compound & symmetry & case & functional & remark & result \\
\hline
hexagonal GaS(0001)/tetragonal BaS$_{3}$(001) interface & - & - & ML-r2SCAN+rVV10 & this method failed a lab check & work of separation per unit area 0.19 J m-2 \\
tetragonal ScMnIn$_{6}$FeRh$_{5}$ & I$\bar{4}$m2 & - & ML-r²SCAN & - & ΔE$_{f}$ -0.44 eV per atom \\
Be$_{3}$Tl/a-Al$_{2}$O$_{3}$ gate stack, with 4.5 interfacial O atoms per nm² & - & - & ML-r²SCAN & a learned potential made the glass; this method failed a lab check & WF_eff 3.75 eV \\
orthorhombic CaYCuTeSe$_{2}$ & Cmcm & nitrogen incorporated on the tellurium sublattice ($\mathrm{N_{Te}}$) & ML-HSE & further charges may be stable & charge-state transition level (0/1-) referenced to the VBM 0.05 eV \\
cubic zirconium nitride Zr$_{4}$N & Pm$\bar{3}$m & - & ML-r²SCAN & - & G-modulus 72 GPa \\
monoclinic CaZrSi$_{2}$O$_{7}$ & C2 & gallium incorporated on the silicon sublattice ($\mathrm{Ga_{Si}}$) & ML-r2SCAN with HSE06 band edges & further charges may be stable & charge-state transition level (0/1-) referenced to the VBM 1.22 eV \\
a-Co-P (30 at.% P, balance Co) & - & - & ML-r²SCAN & a learned potential made the glass & E$_{form}$ -0.22 eV per atom \\
Ni$_{5}$Ga$_{3}$ contact on Si(111), with segregated Bi & - & - & ML-r2SCAN with HSE06 band edges & this method failed a lab check & Schottky barrier to the conduction band 0.39 eV \\